| compound | symmetry | system | functional | remark | result |
|---|---|---|---|---|---|
| In0.62Ti0.38O1.69 glass | - | - | ML-r²SCAN+rVV10 | a learned potential made the glass | average coordination number of the cations 5.68 |
| hexagonal Sc6NiGe2 | P-62m | - | ML-r2SCAN meta-GGA | - | root-mean-square Fermi velocity 2.83 ×10⁵ m/s |
| hexagonal ordered Ge2In0.5Al0.5C | P-6m2 | - | ML-r2SCAN meta-GGA | - | longitudinal sound velocity 5.79 km/s |
| rhombohedral Ba2LaN2Br | R-3m | temperature: 300 K | ML-r2SCAN meta-GGA | - | ω at 90% κph accumulation 200 cm⁻¹ |